Estimates for ideal, clean interfaces

Crystal & Theory & Remark & Result \\
\hline
rhombohedral LaAlO3(0001) on top of K2Se(111) & ML-estimated r2SCAN+rVV10 & - & work of interfacial separation 0.8 J m⁻² \\
Al(100) on top of TiS3(101) & ML-estimated r2SCAN+rVV10 & this method failed a lab check: work of separation & work of interfacial separation 0.8 J m⁻² \\
B-terminated ReB2(0001)–CuZn(110) interface & ML-estimated r2SCAN+rVV10 & this method has passed no lab check, and failed one on pairs that react & work of separation (WoS) 2.2 J m⁻² \\
B-terminated ReB2(0001)–Ag(001) interface & ML-estimated r2SCAN+rVV10 & this method has passed no lab check, and failed one on pairs that react & work of separation (WoS) 1.8 J m⁻² \\